Surrogate-model predictions

ferroelectric orthorhombic HfO2, interstitial hydrogen beside a tungsten atom occupying a hafnium site by ML-HSE06 => binding energy (Fermi level at the conduction band's bottom) -0.16 eV
4H-SiC, nearest-neighbour pair of Hf at a site normally held by Si and a single O atom replacing C by ML-predicted HSE06 => binding energy of the complex formed via Hf_Si(0) + O_C(0) → Hf_Si–O_C(0) 1.41 eV